ML-r2SCAN gives TaCeAsO (Pmmm) a Drude plasma frequency of 2.8 eV.
ML-r2SCAN gives the scandium aluminum chromium germanide ScAl3Cr15Ge8 (P21) a Drude plasma frequency of 1.2 eV.